Output of a DFT surrogate for possibly hypothetical materials

## tetragonal Hf2NbCo (P4/mmm)
ML-r2SCAN results
hyperbolic spectral bandwidth Δ(ħω): 0.000 eV

## orthorhombic Sr7Pd2Ru2 (Imm2)
ML-r2SCAN results
hyperbolic spectral bandwidth Δ(ħω): 0.000 eV

## orthorhombic NbWGe (Pnma)
ML-r2SCAN results
hyperbolic spectral bandwidth Δ(ħω): 0.000 eV

## tetragonal SrAu4PdIn (I-4m2)
ML-r2SCAN results
hyperbolic spectral bandwidth Δ(ħω): 0.000 eV